These calculated values have been blurred a little, so none is exact.

Here the binding energy (positive if they attract) (between neutral defects) for P on Se's site next to interstitial H in 2H-WSe2 (P63/mmc) is given by approximate HSE06 as about 2.6 eV.
With approximate r2SCAN+rVV10 with HSE06 band edges, the electron barrier from the lower sheet into the upper for the 2D heterostructure BN/GaSe is 2.05 eV.
Within approximate HSE06 + SOC, the electron barrier from the first layer into the second for the Ga0.5625In0.4375As/In0.1875Ga0.8125As0.5Sb0.5 heterojunction grown on InP(001) comes to about 0.5 eV.
For the In0.5Al0.5As/InP(001) interface, we find the approximate r2SCAN valence band offset (In0.5Al0.5As less InP) to be about 0.09 eV.
For the conduction offset (film less substrate) for P63/mmc InSe(0001) on P2/c MgWO4(010), the approximate r2SCAN+rVV10 with HSE06 band edges value is about -1.4 eV.
Result for Mg on Al's site next to a vacancy of Al in α-Al2O3 (R-3c) (remark: Mg_Al–v_Al can rearrange into a lower defect; v_Al can rearrange into a lower defect), approximate HSE06 level, binding energy (positive if they attract) (Mg_Al(-1) + v_Al(-1) → Mg_Al–v_Al(-2)): about 0.21 eV.
With approximate HSE06, the metastable transition level below conduction band (-1/-2) for a gallium-on-hafnium substitution adjacent to an yttrium-on-zirconium substitution in ordered Hf0.5Zr0.5O2 (Pc, long-range-ordered alloy) is 4.51 eV.
At the approximate r2SCAN level, the metastable transition level above valence band (+1/0) for B on Si's site next to interstitial Si in diamond cubic Si (Fd-3m) is about 0.61 eV.
In the approximate HSE06 description of a carbon-on-nitrogen substitution adjacent to a zinc-on-gallium substitution in wurtzite GaN (P6_3mc), the metastable transition level below conduction band (0/-1) is about 2.27 eV.
The approximate HSE06 functional places the binding energy (positive if they attract) (between neutral defects) for a boron-on-gallium substitution adjacent to a silicon-on-gallium substitution in hexagonal GaN at about -0.30 eV.
For the binding energy (positive if they attract) (between neutral defects) of C on N's site next to F on N's site in wurtzite GaN (P63mc), approximate HSE06 yields about 1.92 eV.
Approximate HSE06 + SOC predicts the hole barrier from the first layer into the second for the In0.5625Al0.4375As0.5625Sb0.4375/In0.6875Ga0.3125As0.5Sb0.5 heterojunction grown on GaSb(001) to be about -0.34 eV.
Approximate r2SCAN | boron hopping between interstitial positions in YOF (R-3m, rhombohedral, 1- charge state) (remark: At the lowest form the closed shell isn't the lowest electronic state) | upper bound on the migration barrier (in all three dimensions) | 1.77 eV
